Note: every value here is a machine-learned estimate of the named method's result; none was calculated or measured. Some random noise has been added.

The entry for a vanadium dopant on a germanium site complexed with a silicon vacancy in zinc-blende Si0.5Ge0.5 (an ordered alloy) records the ML-estimated HSE06 Eb (neutral pair from neutral constituents, > 0 is attractive) as about 2.46 eV.
The ML-estimated HSE06 prediction for the pair binding energy for neutral pair from neutral constituents (positive if bound) of a N interstitial neighboring a vanadium interstitial in zinc blende Si0.5Ge0.5 (ordered alloy) is 2.4 eV.
According to ML-estimated HSE06, the complex binding energy for neutral defects (energy cost of separating the pair) for a vanadium substitutional next to an interstitial Mn atom in diamond cubic silicon (Fd-3m, No. 227) equals about 2.17 eV.
The ML-estimated HSE06 result for the interstitial-to-cluster binding energy of the complex formed when interstitial Na joins a vacancy decorated with four Be on adjacent substitutional sites in silicon-I (remark: all defects neutral) is 2.8 eV.
The ML-estimated HSE06 value of the total binding energy (energy released on assembling the neutral cluster from isolated neutral defects) for the vacancy-dopant cluster P2AsV in germanium is about 4.3 eV.
Using ML-estimated HSE06, we find that the E_bind (neutral defects, positive = bound) for interstitial W next to interstitial Zr in zinc-blende SiGe (F-43m, an ordered alloy) is 1.19 eV.
With exchange and correlation described by ML-estimated HSE06, the stepwise interstitial binding energy for Si-I containing O at an interstitial site attached to a dopant-vacancy complex of composition Be2V (remark: all defects neutral) is 2.6 eV.
